Estimates, from a fitted model

For each compound: ML-estimated formation energy [eV/atom]; ML-estimated Young modulus [GPa]; ML-estimated atomic volume Ω [Å³ per atom]; ML-estimated highest phonon frequency ω_max [cm⁻¹]; ML-estimated thermal conductivity κ [W/(m K)]
BaH4S2Cl2 | -1.1 22 19.0 2300 1.0
V2RuO | -1.1 280 11.6 440 22
CrO5 (C2/m) | -0.9 21 14.7 1200 3.2
Hg3PCl3 (P-3m1) | -0.62 18 26 430 0.42
SiRh2 | -0.72 240 13.1 380 13
MnRe2H4O10 | -1.5 42 12.1 2200 1.7
CaAgPO4 | -2.5 90 12.9 1100 1.8
TeSi | -0.15 49 27 360 3.9
AgPrF4 | -3.3 69 14.9 420 1.2
K6Mg3SiCl16 | -2.2 28 26 460 0.9
RbFeH2CO5 (Imma) | -1.6 55 12.0 2700 2.4
Be12Pd | -0.14 260 8.6 780 67
Cu51Sc14 | -0.22 130 13.7 260 61
La2C17 | -0.09 260 10.4 1700 35
VGe2 | -0.17 250 14.9 290 10
Cs2NaEuF6 (Fm-3m) | -3.5 51 18.9 430 1.5